Machine-learning estimates, not calculations

polar orthorhombic HfO2 in Pca21, no. 29, substitutional Si on the Hf site paired with substitutional Sc on the Hf site by ML-HSE06 hybrid DFT (remark: shallow levels aren't counted) -> transition level above valence band (-1/-2) 5.1 eV
4H-CSi in P63mc, no. 186, Cu interstitial paired with substitutional Sc on the Si site by ML-HSE06 hybrid DFT -> binding energy (positive if they attract) (Sc_Si(-1) + Cu_i(+1) → Sc_Si–Cu_i(0)) 1.05 eV
corundum Al2O3, vacancy-assisted diffusion of substitutional Se on O sites, charge state +2 by ML-HSE06 hybrid DFT -> migration barrier 2.63 eV
α-quartz O2Si, O self-interstitial paired with substitutional Y on the Si site by ML-estimated HSE06 hybrid DFT (remark: shallow levels aren't counted) -> transition level above valence band (+1/0) 1.38 eV
monoclinic hafnium zirconium oxide (HfZrO4) in Pc, no. 7, substitutional Li on the Zr site paired with substitutional C on the O site, an ordered alloy by estimated HSE06 hybrid DFT -> binding energy (positive if they attract) (Fermi level at the conduction band's bottom) -1.4 eV
monoclinic Ga2O3, F interstitial paired with substitutional Mo on the Ga site by surrogate HSE06 hybrid DFT (remark: shallow levels aren't counted) -> transition level above valence band (0/-1) 3.62 eV
h-BN in P63/mmc, N on B's site next to S on N's site by surrogate HSE06 hybrid DFT (remark: shallow levels aren't counted) -> transition level above valence band (+2/+1) 0.07 eV
monoclinic O2Zr in P21/c, no. 14, Cu interstitial paired with substitutional Si on the Zr site by ML-HSE06 hybrid DFT (remark: shallow levels aren't counted) -> transition level below conduction band (+1/-1) 0.91 eV
diamond cubic Si in Fd-3m, no. 227, Ge at a substitutional site paired with Cl at a substitutional site by ML-estimated HSE06 hybrid DFT -> binding energy (positive if they attract) (Cl_Si(+1) + Ge_Si(0) → Cl_Si–Ge_Si(+1)) 0.33 eV
zinc-blende AlAs in F-43m, no. 216, K interstitial paired with a C interstitial by ML-estimated HSE06 hybrid DFT -> binding energy (positive if they attract) (C_i(-2) + K_i(+1) → C_i–K_i(-1)) 1.31 eV
zinc-blende AsGa, substitutional N on the As site paired with substitutional Li on the Ga site by surrogate HSE06 hybrid DFT -> binding energy (positive if they attract) (Li_Ga(0) + N_As(0) → Li_Ga–N_As(0)) 0.67 eV